ML estimates for materials that may not exist (not calculations):

Calculations on NaSbO3/K0.5Na0.5NbO3 on LaAl0.5In0.5O3(001) with an ML model of a dielectric-dependent hybrid + SOC (remark: this method failed a lab check) yield an electron barrier from the first layer into the second of 0.70 eV.

Calculations on SrCa2YPd [P4/mmm, tetragonal] with ML-DFT (r2SCAN) yield a shear modulus of 16.0 GPa.

With ML-DFT (r2SCAN), we obtain for the Fe_Pd–Pd_Fe double antisite in FePd2 [Pnma, orthorhombic] (charge: 0) an energy to exchange two nearby atoms of 0.36 eV.

With ML-r2SCAN+U+rVV10, we obtain for KTiNbCl6 [C2/c] a mean electron effective mass of 20.7 m_e.

Calculations on NaHf3Cr4GaSe14 [P-31c, trigonal] with ML-hybrid DFT (HSE06) yield an electronic permittivity of 8.1.

With ML-DFT (r2SCAN), we obtain for Ti5NbIn2 [I4/mmm, tetragonal] a plasma frequency of 2.53 eV.

Calculations on the (1-10) face of Li4GaAg6AuSe3Br4 [P-1, triclinic] with ML-DFT (r2SCAN) yield a surface energy of 0.23 J/m2.

Calculations on non-crystalline Si0.72Al0.2La0.08O1.31N0.37 with ML-DFT (r2SCAN) (remark: a learned potential made the glass) yield a formation energy of -2.55 eV/atom.

With ML-r2SCAN+rVV10 with HSE06 band edges, we obtain for the Ti (0001)–ZnF2 (110) (rutile type) interface an electron barrier of 1.13 eV.

Calculations on Rb3NpO4 [P2/c, monoclinic] with ML-DFT (r2SCAN) yield a hole mass of 20.4 m_e.

Calculations on the ML InSe/Ti (10-11) interface with ML-r2SCAN+rVV10 with HSE06 band edges (remark: this method failed a lab check) yield an electron barrier of 0.91 eV.

Calculations on ScB12 on InGaP2(001) with ML-r2SCAN with HSE06 band edges (remark: this method failed a lab check) yield an electron barrier of 0.54 eV.

With ML-HSE06 + SOC, we obtain for Si0.34375Ge0.65625/AlAs on GaAs(001) (remark: this method failed a lab check) an electron barrier from the first layer into the second of 0.07 eV.

Calculations on rhombohedral LaAlO3 (0001)/orthorhombic MgSiN2 (010) with ML-r2SCAN+rVV10 with HSE06 band edges yield a valence offset (film less substrate) of -2.02 eV.

Calculations on SeAu4Sb [F-43m, cubic] with ML-DFT (r2SCAN) yield a formation energy of 0.08 eV/atom.

Calculations on 4H-SiC with an a-Tm0.9Ta0.1O1.6 overlayer with ML-r2SCAN with hybrid band edges (remark: a learned potential made the glass; this method failed a lab check; 4f levels left out) yield an electron barrier of 0.21 eV.

With ML-HSE06 on a learned potential's paths, we obtain for migration of the Cd vacancy in CdTi2O5 [Cmcm, orthorhombic] (ion charge: 2, path: the easiest) a migration barrier of 0.88 eV.

Calculations on SrMnGeO5 [P2_12_12_1, orthorhombic] with ML-r2SCAN+U yield a mean electron effective mass of 3.6 m_e.

With ML-r2SCAN+rVV10, we obtain for Sr2N2Se [C2/c, monoclinic] a mean electron effective mass of 0.94 m_e.

With ML-DFT (r2SCAN), we obtain for the (010) face of Ca2Sc3Cu3O8 [Cm, monoclinic] an ionization energy of 4.01 eV.

With ML-r2SCAN+U, we obtain for Na3Ni2F7 [Cmc2_1, orthorhombic] a formation energy of -2.66 eV/atom.

With ML-r2SCAN+rVV10, we obtain for BaCu2SnTeSe3 [P2_1, monoclinic] a shear modulus of 17.0 GPa.

Calculations on I-42m Cu2CdGeTe4(110) on F-43m ZnTe(110) with ML-r2SCAN+rVV10 with HSE06 band edges yield a valence offset (film less substrate) of 0.22 eV.

Calculations on GaN with an a-B0.8Ge0.2O1.6 overlayer with ML-r2SCAN with hybrid band edges (remark: a learned potential made the glass; this method failed a lab check) yield an electron barrier of 3.57 eV.

With ML-hybrid DFT (HSE06), we obtain for BeGeN2 [I-42d, tetragonal] a predicted band gap of 4.56 eV.

Calculations on the (010) face of Sc6Hf2F15 [Imm2, orthorhombic] with ML-DFT (r2SCAN) yield a surface energy of 0.43 J/m2.

Calculations on AlAs/In0.0625Ga0.9375P on GaAs(001) with ML-HSE06 + SOC (remark: this method failed a lab check) yield an electron barrier from the first layer into the second of -0.02 eV.

With ML-r2SCAN+rVV10 with HSE06 band edges, we obtain for rhombohedral Y2C (0001) deposited on rhombohedral GeSb2Te4 (0001) (remark: this method failed a lab check) an electron barrier of -0.21 eV.

With ML-r2SCAN+rVV10, we obtain for amorphous La54Mg25Ti15Y6 oxide (remark: a learned potential made the glass) a formation energy of -3.49 eV/atom.

With ML-DFT (r2SCAN), we obtain for Mg6Al12Ni8Pd [C2/m, monoclinic] a predicted band gap of 0.00 eV.

Calculations on a tetragonal Ba2OTe (001)/trigonal Si3N4 (10-10) stack with ML-r2SCAN+rVV10 (remark: this method failed a lab check) yield a work of separation of 1.27 J/m².

Calculations on La2Pd2Ga3 [P4_2/mmc, tetragonal] with ML-DFT (r2SCAN) yield a predicted band gap of 0.00 eV.